Compound; Symmetry; System; Functional; Remark; Result
K2CaEuSb2; P-4m2, #115; Sb-on-Eu antisite; ML-r2SCAN with HSE06 band edges; further charges may be stable; (1+/0) charge transition level above the VBM 0.70 eV
cubic SrPd2(110)/cubic SrF2(110) interface, fit 2; -; -; ML-r2SCAN+rVV10; this method failed a lab check; separation work 0.97 J/m2